Neural-network predictions for possibly hypothetical materials:

[ML-DFT-r2SCAN] Zr4Mn7In4Ga (C2/m, no. 12): L* value = 77
[ML-DFT-r2SCAN] Nb18Mo3W4Au2 (R3m): interband imaginary permittivity ε″ at 2 eV = 30
[ML-r2SCAN+U] CuMn(NO4)2 (P2_1/m, no. 11): C11 = 61 GPa
[ML-DFT-r2SCAN] HfGe3O8 (P1, no. 1): electron polaron mass = 0.6 m0
[ML-DFT-r2SCAN] CePdRuSi2 (I-4m2, no. 119): Young's modulus E = 208 GPa
[ML-DFT-r2SCAN] ZnPb3Sn (P2_1/m, no. 11): interband imaginary permittivity ε″ at 2 eV = 24
[ML-DFT-r2SCAN] ZrTa2Mo6 (P-31m, no. 162) (remark: probably metallic, and in good metals electrons carry most of the heat): glass limit of κ_lat = 0.9 W m-1 K-1
[ML-DFT-r2SCAN] CaIn2AgIr2Pt2 (I-4, no. 82): E_form (SOC) = -0.3 eV per atom